Surrogate-model predictions

- film of orthorhombic KAuO₂(001) on trigonal ThCu₂P₂(0001): estimated r²SCAN+rVV10 work of separation per unit area 0.4 J/m2
- film of monoclinic Pt₅Se₄(001) on orthorhombic Nb₃B₄(001): estimated r²SCAN+rVV10 work of separation per unit area 3 J/m2
- P3221 SiO2(10-10) on Pnma CaTiO3(001): estimated r²SCAN+rVV10 work of separation per unit area 3 J/m2
- film of cubic TaC(100) on tetragonal Bi₂OS₂(001): estimated r²SCAN+rVV10 (remark: this method failed a lab check: work of separation) work of separation per unit area 0.7 J/m2
- P21212 Pd7Se4(010) on Pnma ZrPtGe(001): estimated r²SCAN+rVV10 work of separation per unit area 2.7 J/m2
- film of hexagonal NiSb(0001) on trigonal Ho₂O₂Se(0001): estimated r²SCAN+rVV10 (remark: this method failed a lab check: work of separation) work of separation per unit area 2.2 J/m2
- Fm-3m Pt(100) on Cmc21 Gd3GaO6(110): estimated r²SCAN+rVV10 (remark: this method failed a lab check: work of separation) work of separation per unit area 1.7 J/m2
- film of cubic V₃Sb(110) on bixbyite Lu₂O₃(110): estimated r²SCAN+rVV10 (remark: this method failed a lab check: work of separation) work of separation per unit area 2.4 J/m2
- film of C49 ZrSi₂(010) on hexagonal WN(10-10): estimated r²SCAN+rVV10 work of separation per unit area 3 J/m2
- film of orthorhombic ScGe(001) on rhombohedral NaNO₃(10-14): estimated r²SCAN+rVV10 (remark: this method failed a lab check: work of separation) work of separation per unit area 1 J/m2
- Sr(001) on La-ended La2SiO5(010) (X1 oxyorthosilicate structure): estimated r²SCAN+rVV10 (remark: this method failed a lab check: a work of adhesion's change between two substrates) interface separation energy 0.7 J/m2
- film of CsCl-type PrMg(100) on tetragonal BaTe₃(100): estimated r²SCAN+rVV10 (remark: this method failed a lab check: work of separation) work of separation per unit area 2.5 J/m2
- film of cubic LuMg(100) on monoclinic SrAl₄O₇(110): estimated r²SCAN+rVV10 (remark: this method failed a lab check: work of separation) work of separation per unit area 2.5 J/m2
- film of body-centered cubic Ta(110) on antifluorite Rh₂P(111): estimated r²SCAN+rVV10 work of separation per unit area 4.1 J/m2
- film of orthorhombic CaAg(010) on monoclinic HgCdO₂(11-1): estimated r²SCAN+rVV10 (remark: this method failed a lab check: work of separation) work of separation per unit area 2.4 J/m2
- Ta₂C(0001) (anti-CdI2 structure) with a Sr(001) overlayer: estimated r²SCAN+rVV10 (remark: this method has passed no lab check, and failed one on pairs that react) interface separation energy 1.9 J/m2
- film of orthorhombic AuSn₄(010) on tetragonal CoPt(101): estimated r²SCAN+rVV10 work of separation per unit area 2.6 J/m2
- Cr(110) on MgB2(10−11) (aluminium diboride structure): estimated r²SCAN+rVV10 (remark: this method has passed no lab check, and failed one on pairs that react) interface separation energy 4 J/m2
- film of Fe2P-type Pd₂Si(10-10) on rhombohedral MgCN₂(01-12): estimated r²SCAN+rVV10 (remark: this method failed a lab check: work of separation) work of separation per unit area 0.6 J/m2
- film of rhombohedral Ni₃C(11-23) on orthorhombic HfSi₂(001): estimated r²SCAN+rVV10 work of separation per unit area 3.9 J/m2
- I41md NbAs(103) on P-3m1 BaMg2P2(0001): estimated r²SCAN+rVV10 (remark: this method failed a lab check: work of separation) work of separation per unit area 1.1 J/m2
- film of chalcopyrite CuAlTe₂(001) on cubic NaCl(100): estimated r²SCAN+rVV10 work of separation per unit area 0.1 J/m2
- film of hexagonal Ho(0001) on orthorhombic Ag₃Sn(001): estimated r²SCAN+rVV10 work of separation per unit area 2.5 J/m2
- film of cubic Ta₃Al₂C(100) on body-centered cubic Mo(110): estimated r²SCAN+rVV10 work of separation per unit area 4.7 J/m2
- film of α-Ga(111) on cubic PtAl(110): estimated r²SCAN+rVV10 work of separation per unit area 2.7 J/m2
- film of polar orthorhombic ZrO₂(100) on post-perovskite CaPtO₃(110): estimated r²SCAN+rVV10 work of separation per unit area 2.2 J/m2
- film of cubic CoSi₂(111) on rhombohedral RbSmO₂(0001): estimated r²SCAN+rVV10 (remark: this method failed a lab check: work of separation) work of separation per unit area 0.5 J/m2
- film of cubic LaMg(100) on hexagonal Hf(10-11): estimated r²SCAN+rVV10 work of separation per unit area 2.2 J/m2
- film of B1 ThSe(100) on half-Heusler YPtSb(100): estimated r²SCAN+rVV10 (remark: this method failed a lab check: work of separation) work of separation per unit area 1.2 J/m2
- Pm-3m NdZn(111) on I4/mcm CoSn2(110): estimated r²SCAN+rVV10 work of separation per unit area 2.8 J/m2
- film of orthorhombic BaPd(010) on cubic FeCo(110): estimated r²SCAN+rVV10 work of separation per unit area 1.7 J/m2
- ZrSiO₄(100) (zircon structure) with a Mg(0001) overlayer: estimated r²SCAN+rVV10 (remark: this method failed a lab check: a work of adhesion's change between two substrates) interface separation energy 0.9 J/m2